Wherever a method is named below, the value is a machine-learned estimate of what it would give, not a calculation or measurement. Some random noise has been added.

Estimated association energy (energy released on pairing, with all species neutral) for N substituting for Se adjacent to a single F atom replacing Se in monolayer WSe2 (ML-HSE06): about 2.1 eV.
The table lists the ML-HSE06 binding energy (separated minus paired, all defects neutral) for a complex of the V_N defect and Hf occupying one Ga site at nearest-neighbour separation in GaN as 0.8 eV.
ML-HSE06 pair stabilization energy (energy saved by combining two neutral defects into a neutral complex) for substitutional Ga on the Y site immediately neighbouring the Sb-on-O substitution in bixbyite Y2O3: 1.63 eV.
For Ga on the Ti sublattice and a single Co interstitial on neighbouring sites in rutile TiO2, the binding energy (separated minus paired, all defects neutral) expected from ML-HSE06 is 3.60 eV.
Here the defect-pair binding energy for the Ru_Ga substitutional defect directly beside an extra Li atom between lattice sites in InGaAs2 (remark: all defects neutral) is given by ML-HSE06 as about 0.4 eV.
With ML-HSE06, the neutral-state binding energy for the 1NN complex of the P-on-O substitution with Cl at an interstitial site in θ-Al2O3 is 1.62 eV.
With exchange and correlation described by ML-HSE06, the defect-pair binding energy (all species neutral, positive for attraction) for substitutional Re on the Al site adjacent to the Nb interstitial in α-Al2O3 is about 3.73 eV.
Within ML-HSE06, the binding energy (neutral pair relative to its separate neutral parts, positive if bound) for a vacancy left by a missing Cd atom and one W atom in an interstitial position in adjacent positions in the CdTe lattice comes to 3.42 eV.
In ML-HSE06, the binding energy (separated minus paired, all defects neutral) associated with a complex of the W interstitial and an interstitial Cu atom at nearest-neighbour separation in In2O3 (Ia-3) is 0.2 eV.
Property: defect-pair binding energy; system: the Sn-on-Hf substitution paired with a single Ti interstitial at nearest-neighbour distance in polar orthorhombic HfO2 (remark: all defects neutral); ML-HSE06 value: 1.28 eV.
